Estimates for ideal, clean interfaces

| crystal | method | work of separation [J/m²] |
|---|---|---|
| WB2(10-12)/Ag(100) stack | surrogate r2SCAN+rVV10 | 2.6 |
| RbPrSe2(0001)/Dy2O2Te(101) stack | surrogate r2SCAN+rVV10 | 0.4 |
| TiSi2(001) [Fddd]/MoP(10-11) stack | surrogate r2SCAN+rVV10 | 4.02 |
| TmAu(110)/Ti9Se2(100) stack | surrogate r2SCAN+rVV10 | 2.8 |